{"compound": "La2Rh12Si7", "space_group": "P-3", "method": "ML-r²SCAN", "interband imaginary permittivity ε″ at 2 eV": 23}
{"compound": "Cu4MgSi3Y2", "space_group": "P4/mmm", "method": "ML-r²SCAN", "interband imaginary permittivity ε″ at 2 eV": 11}
{"compound": "V4PS2Se", "space_group": "P2/m", "method": "ML-r²SCAN", "interband imaginary permittivity ε″ at 2 eV": 14}
{"compound": "Ag4Au4In", "space_group": "I4/mmm", "method": "ML-r²SCAN", "interband imaginary permittivity ε″ at 2 eV": 3.7}
{"compound": "Ba2Pt3Zn4Ga", "space_group": "P-4m2", "method": "ML-r²SCAN", "interband imaginary permittivity ε″ at 2 eV": 16}
{"compound": "Ag3Au4BiGa2Pd", "space_group": "Cmme", "method": "ML-r²SCAN", "interband imaginary permittivity ε″ at 2 eV": 16}
{"compound": "BiGa3InSn3Y6", "space_group": "P1", "method": "ML-r²SCAN", "interband imaginary permittivity ε″ at 2 eV": 19}
{"compound": "Cu2La7NRu3Zn2", "space_group": "Cmcm", "method": "ML-r²SCAN", "interband imaginary permittivity ε″ at 2 eV": 21}
{"compound": "AgRu3Zr4", "space_group": "P4/mmm", "method": "ML-r²SCAN", "interband imaginary permittivity ε″ at 2 eV": 19}
{"compound": "AgTaS2", "space_group": "P-6m2", "method": "ML-r²SCAN", "interband imaginary permittivity ε″ at 2 eV": 10}
{"compound": "GaHf3Pd12", "space_group": "P4/mmm", "method": "ML-r²SCAN", "interband imaginary permittivity ε″ at 2 eV": 37}
{"compound": "RhS8V4", "space_group": "P-1", "method": "ML-r²SCAN", "interband imaginary permittivity ε″ at 2 eV": 11}